orthorhombic NaBeSnBO₅ (space group #43); ML-DFT-r2SCAN; vibrational part of the static dielectric constant: 5.9
monoclinic KAgFe₂S₄ (space group #7); ML-r2SCANh; volume per atom: 23.4 Å3/atom
monoclinic Sr₅(PO₄)₃Br (space group #15), absolute temperature 300 K; ML-DFT-r2SCAN; heat-carrier mean free path (median): 8.1 nm
monoclinic K₂TiBi₂S₆ (space group #12); ML-DFT-r2SCAN; electronic band gap at the r2SCAN level without SOC: 1.19 eV
IrOs7 (space group P-6m2); ML-DFT-r2SCAN; site magnetic moment (max.): 0.359 μB
monoclinic MgTiV₂F₁₀ (space group #9); ML-r2SCAN+U; density-of-states mass of conduction electrons: 17.3 mₑ
amorphous Si50Sr29Al21 oxide; ML-r2SCAN+rVV10 (remark: a learned potential made the glass); average number of nearest neighbors per cation: 4.87
rhombohedral Ag₃WS₃F₃ (space group #146); ML-DFT-r2SCAN; estimated smallest direct band-gap energy Eg,dir: 1.82 eV
tetragonal Zn₃CrO₆ (space group #113); ML-r2SCAN + SOC; electronic band gap at the r2SCAN+SOC level: 1.64 eV
tetragonal Co₃Rh₂Ge (space group #123); ML-DFT-r2SCAN; first (lowest) plasmon energy: 18.6 eV
monoclinic Sr₂LaMn₂N₂ (space group #11); ML-DFT-r2SCAN; theoretical density: 4.58 g cm⁻³
trigonal Sr₄Zn₃In₆Sn₂Au (space group #164); ML-DFT-r2SCAN; plasmonic quality factor −ε1/ε2 at 633 nm: 0.31
trigonal Sr₆V₄Ni₂O₁₅ (space group #164); ML-r2SCAN+U shifted to the HSE06 gap; refractive index at a wavelength of 589 nm: 2.32
V2Ni2AgSb4Te5 (space group P-42m); ML-DFT-r2SCAN; width of the largest phonon bandgap: 12 cm^-1
Ge2TeS (space group Pmc21); ML-r2SCAN+rVV10; F_vib(200 K): -8.2 meV atom⁻¹
monoclinic Nb₃O₇F (space group #8); ML-r2SCAN+rVV10 shifted to the HSE06 gap; optical birefringence (λ → ∞): 0.178
monoclinic In₂P₃N₇ (space group #15); ML-r2SCAN + SOC; spin-splitting coefficient αVB: 0.0000 eV Å
trigonal Ce₂O₂S (space group #164); ML-DFT-r2SCAN; elastic tensor component C12: 71 GPa
orthorhombic Mg₂InSbN₄ (space group #31); ML-DFT-r2SCAN; vibrational energy at 0 K: 72.9 meV atom⁻¹
orthorhombic TaRe₇Cl₄₈ (space group #71); ML-HSE06+D3; magnetic moment: 0.022 μB/atom
monoclinic AgCoGa₅ (space group #15); ML-DFT-r2SCAN; ρλ product along the least favorable axis: 26.6 ×10⁻¹⁶ Ω m²
trigonal Sr₆Mg₂Sb₂Te₅ (space group #164); ML-r2SCAN+rVV10 shifted to the HSE06 gap; static refractive index n(0): 2.57
orthorhombic Sn₅I₂O₂F₄ (space group #38); ML-r2SCAN+rVV10 and r2SCAN; polaron binding energy for electrons: 81 meV
triclinic Na₆Zn₃B₂S₁₅ (space group #1); ML-r2SCAN+rVV10 and r2SCAN; frequency ω of the strongest infrared-active mode: 665 cm^-1
orthorhombic CaRhCr (space group #62); ML-DFT-r2SCAN; interband imaginary permittivity ε″ at 0.5 eV: 46
trigonal La₂ScCuO₆ (space group #154), absolute temperature 300 K; ML-DFT-r2SCAN; heat-capacity-weighted anharmonic linewidth-to-frequency ratio in percent: 3.05
monoclinic K₂Pt(CO₃)₂ (space group #12); ML-DFT-r2SCAN; estimated ∂Eg/∂(ln V): 0.38 eV
C6H14ClNO5 (space group P21); ML-r2SCAN+rVV10 shifted to the HSE06 gap; refractive index at a wavelength of 589 nm: 1.59
tetragonal Pd₅AlTe (space group #123); ML-DFT-r2SCAN; bandwidth of hyperbolic dispersion: 0.000 eV
a-MgO–SiO₂–GeO₂ (58 mol% MgO, 28 mol% SiO₂, 14 mol% GeO₂); ML-r2SCAN with HSE06's shift (remark: a learned potential made the glass; this method failed a lab check); refractive index (633 nm): 1.654
YMoSe3 (space group Pnma); ML-DD-r2SCANH with spin-orbit coupling; smallest vertical gap relative to the band gap Eg, both from DD-r2SCANH: 0.052 eV
hexagonal La₁₂Mg₃Al₄Zn₉Pd₂Rh₆ (space group #189); ML-DFT-r2SCAN; vm: 2.18 km/s